Formula	Space group	Theory	Calculated density [g/cm^3]
Ca2RhPd3Ge4	P-4m2	ML-r²SCAN	7.19
Cs2Be7GaHf8Te8	P1	ML-r2SCAN+rVV10	7.55
Ag2Al3	Immm	ML-r²SCAN	5.87
Sr6Al2O9	R-3	ML-HSE	4.39